Estimates for ideal, clean interfaces

Task: estimate the ML-r2SCAN+rVV10 result for tetragonal FeGa3(001) with a cubic Ar(111) overlayer.
Answer: W_sep 0.2 J/m2

Q: What does ML-r2SCAN+rVV10 give for trigonal SrSb2O6(10-11) with an orthorhombic Pd7Se4(010) overlayer (remark: this method failed a lab check: work of separation)?
A: The W_sep is 0.9 J/m2.